Machine-learning estimates, not calculations

We ran estimated HSE06 on substitutional La on the Ga site in the first coordination shell of C substituting for O in beta-Ga2O3 (C2/m) (remark: shallow levels aren't counted) and found that its E(+1/0) − E_VBM is 2.87 eV.
When a single Sr atom replacing Hf in the first coordination shell of an interstitial Co atom in monoclinic HfO2 is calculated with ML-HSE06 (remark: shallow levels aren't counted), the ε(0/-1) referenced to the valence band edge is 3.28 eV.
When B on Zr's site next to Hf on Zr's site in baddeleyite (ZrO2) is calculated with ML-estimated HSE06, the binding energy (positive if they attract) (between neutral defects) is 0 eV.
We ran ML-estimated HSE06 on calcium in place of one aluminum atom paired with a Cl_i interstitial in α-Al2O3 and found that its complex binding energy for total charge -1 is 0.61 eV.
We ran ML-HSE06 on a complex of hydrogen at a germanium site and the germanium vacancy in germanium and found that its binding energy (positive if they attract) (between neutral defects) is 0.88 eV.
When the first-neighbour pair formed by Lu on the Ga sublattice and the V_Ga defect in wurtzite GaN is calculated with surrogate HSE06, the charge-conserving binding energy for Lu_Ga(0) + v_Ga(+1) → Lu_Ga–v_Ga(+1) is 0.38 eV.
We ran estimated HSE06 on a single Zr atom replacing Si next to the Ga-on-N substitution in β-Si3N4 (remark: shallow levels aren't counted) and found that its ε(-1/-2) above the valence band maximum is 4.43 eV.
We ran ML-estimated HSE06 on the B_C substitutional defect and a single K interstitial on neighbouring sites in 4H-SiC and found that its binding energy at E_F = mid-gap is 0.83 eV.
We ran estimated HSE06 on Hf on Si's site next to Y on Si's site in α-quartz SiO2 and found that its charge-conserving binding energy for Hf_Si(0) + Y_Si(0) → Hf_Si–Y_Si(0) is 0.43 eV.
We ran ML-predicted HSE06 on the K-on-Hf substitution in the first coordination shell of one Cu atom in place of a host Hf atom in HfZrO4 (Pc) (an ordered alloy) and found that its binding energy evaluated at the conduction band's bottom is -0.79 eV.
We ran estimated HSE06 on Mg on Si's site next to a vacancy of Si in diamond cubic Si and found that its binding energy with the Fermi level at mid-gap is 2.58 eV.
We ran ML-HSE06 on the Zn-on-O substitution and Zn occupying one O site side by side in wurtzite ZnO (P63mc) and found that its binding energy for Zn_O(+2) + Zn_O(+2) → Zn_O–Zn_O(+4) is -0.27 eV.